Values estimated by a neural network for materials that may not exist:

formula & space group & functional & result \\
\hline
Hf3Zn3SiPd2 & P-4m2 & ML-DFT-r2SCAN & bulk modulus 144 GPa \\
NaFe2Se4 & P2/m & ML-DFT-r2SCAN & formation energy -0.56 eV per atom \\
ScTaW2C2N2 & Cmcm & ML-DFT-r2SCAN & formation energy -0.88 eV per atom \\
Rb8Hf4TiSi3O20 & P31c & ML-DFT-r2SCAN & electronic permittivity by r2SCAN 3.21 \\